{"formula": "Ti11H12ClNO4", "sg": "P-1", "xc": "ML-r2SCAN+rVV10", "E_form [eV atom⁻¹]": -1.26}
{"formula": "Co2TeS homobilayer", "xc": "ML-r2SCAN+rVV10", "remark": "this method failed a lab check", "energy per unit area required to separate the layers [J m-2]": 0.408}
{"formula": "Bi2PtSe2", "sg": "P1", "xc": "ML-r2SCANh", "predicted electronic band gap [eV]": 0.13}
{"formula": "largely disordered Tl3Ti electrode on a-HfO2", "xc": "ML-DFT (r2SCAN)", "remark": "a learned potential made the glass", "unrelaxed work of adhesion [J m-2]": 1.29}
{"formula": "Mg20Te9Se2S3O6", "sg": "P4mm", "xc": "ML-r2SCAN+rVV10", "average lattice thermal conductivity κL at 300 K without isotope scattering (Boltzmann transport equation, r2SCAN) [W/m-K]": 3.5}
{"formula": "rhombohedral ErTlI6", "sg": "R3, #146", "case": "(10-14) surface plane", "xc": "ML-r2SCAN+rVV10", "surface formation energy [J m-2]": 0.19}
{"formula": "crystalline Nb3Ru electrode on a-Al2O3, with 2 O/nm² at the interface", "xc": "ML-DFT (r2SCAN)", "remark": "a learned potential made the glass", "unrelaxed work of adhesion [J m-2]": 2.63}
{"formula": "iridium monosilicide/H-terminated diamond(001) metal-semiconductor junction", "xc": "ML-r2SCAN with HSE06 band edges", "remark": "this method failed a lab check", "electron injection barrier [eV]": 4.91}